These calculated values have been blurred a little, so none is exact.

The maximum saddle-point energy of jumps in which the solute moves for N migration by the vacancy mechanism in Sc2O3 (Ia-3, bixbyite, on O's site, paired with a vacancy of O, charge -1), according to approximate DFT-r2SCAN, is 2.8 eV.
Approximate DFT-HSE06 puts the maximum saddle-point energy of jumps in which the solute moves for vacancy-mediated nitrogen diffusion on the oxygen sublattice in wurtzite ZnO (#186, +1 charge state) at 1.83 eV.
The maximum saddle-point energy of jumps in which the solute moves obtained with approximate DFT-r2SCAN for vacancy-mediated fluorine diffusion on the oxygen sublattice in hexagonal La2O3 (#164, +3 charge state) (remark: The guest and the vacancy have formal charges of one sign, so they may repel, and be kept together only by the definition) is about 1.11 eV.
The approximate DFT-HSE06 value of the maximum saddle-point energy of jumps in which the solute moves for vacancy-mediated phosphorus diffusion on the germanium sublattice in diamond-cubic Ge (#227, -2 charge state, unpaired electrons: 1) (remark: At the lowest form or the saddle a carrier is only weakly bound, and spreads over much of the supercell) is 1.45 eV.
At the approximate DFT-r2SCAN level, the maximum saddle-point energy of jumps in which the solute moves for vacancy-mediated carbon diffusion on the oxygen sublattice in monoclinic HfO2 (#14, neutral) is about 2.74 eV.
If approximate DFT-r2SCAN is used for vacancy-mediated magnesium diffusion on the gold sublattice in fcc Au (#225), the resulting maximum saddle-point energy of jumps in which the solute moves is about 0.04 eV.
Approximate DFT-HSE06 maximum saddle-point energy of jumps in which the solute moves for vacancy-mediated aluminum diffusion on the cadmium sublattice in zinc-blende CdTe (#216, -1 charge state): about 2.04 eV.
If approximate DFT-r2SCAN is used for Pt migration by the vacancy mechanism in NiSi (Pnma, orthorhombic, on Ni's site, paired with a vacancy of Ni), the resulting maximum saddle-point energy of jumps in which the solute moves is about 2.55 eV.
Density functional theory with approximate DFT-r2SCAN puts the maximum saddle-point energy of jumps in which the solute moves for vacancy-mediated gallium diffusion on the aluminum sublattice in zinc-blende AlAs (#216, -3 charge state) at about 1.8 eV.
For the maximum saddle-point energy of jumps in which the solute moves of vacancy-mediated tantalum diffusion on the hafnium sublattice in monoclinic HfO2 (#14, -3 charge state), approximate DFT-r2SCAN yields 3.31 eV.
